Estimates, from a fitted model

Columns: ML-estimated enthalpy of formation from the elements [eV per atom]; ML-estimated volume per atom [Å³]
Li₃ThH₂N₃: -0.91 10.70
Th₉ZnSnAs₁₄: -1.29 24.6
PuF₅: -3.31 15.25
BaNp₂Si₃: -0.54 24.4
ordered Cs₁.₅Na₀.₅UO₄: -2.87 18.59
UTi₄Al₈: -0.41 17.01
Li2ThP2: -1.20 19.61
AlPu (Pm-3m): -0.46 22.4
K2U2S3O16: -2.29 14.52
ThPt₃: -1.05 18.37
UZnO4: -2.77 12.89
Na₂SrPuI₂O₉: -1.96 15.31
Rb2NaPuCl6: -2.34 31.0
Ni₃U: -0.29 14.00
NpPt: -0.86 22.3
ThTi₂Te₆ (C2/m, no. 12): -0.96 28.8
Na₃U₃In₆Cl₂₀: -1.72 29.1
Co2UAl: -0.38 14.58
MnTh₂Sn: -0.46 26.4
U₈O: -0.37 20.3
RbPrU2O8: -3.30 15.86
PuTl: -0.40 26.4
N₂PTh₂: -1.81 19.45